A fitted model's guesses for real and hypothetical materials (not first-principles results)

[ML-r²SCAN] Nb3CrGe2C2 [P3m1, #156]: interband contribution to ε_2 at 1.5 eV = 28
[ML-r²SCAN] Ni2CdWO6 [I4/m, #87], for T = 300 K: lattice thermal conductivity = 4 W m-1 K-1
[ML-r²SCAN shifted to the HSE06 gap] RbLi3(NH2)4 [I-4, #82]: direct optical absorption onset E_onset at 10 μm⁻¹ = 5.9 eV
[ML-r²SCAN+U] RaV6Cr5S4O18 [P21/m, #11], (10-1) face: predicted surface bandgap E_g = 0.4 eV